1. Rb5AgO2Se [P4/mmm, tetragonal]: ML-hybrid DFT (HSE06) predicted band gap with spin-orbit coupling 2.39 eV
2. PbCrF4 [I4/mcm, tetragonal]: ML-hybrid DFT (HSE06) reflectance below the gap 0.0656